Estimated by a model fitted to DFT

[ML-predicted r2SCAN] ZrO2 (P42/nmc), Cl on the O site paired with a O vacancy in charge state +1, tetragonal: energy barrier for diffusion (excluding formation) = 2.55 eV
[surrogate HSE06] wurtzite ZnO (P63mc), N occupying one O site as a nearest neighbour of a single Ge atom replacing Zn: pair binding energy for a Fermi level at the conduction band's bottom = 1.68 eV